Surrogate-model predictions

At the estimated HSE level, a vanadium-for-carbon substitution complexed with a beryllium-for-silicon substitution in 4H-SiC (P6₃mc) shows an Eb ((Be_Si–vanadium_C)[+] formed from Be_Si[0] + vanadium_C[+], positive if bound) of 2.98 eV.